Surrogate-model predictions for possibly hypothetical materials:

crystal, theory, remark, formation energy [eV/atom]
"amorphous Si–Ta–Y–O–N (23.6 at.% Si, 8.5 at.% Ta, 4.8 at.% Y, 37.8 at.% O and 25.2 at.% N)", ML-r2SCAN, a learned potential made the glass, -2.20
amorphous Ta45Si43Sr12 oxynitride with 6% N, ML-r2SCAN, a learned potential made the glass, -2.88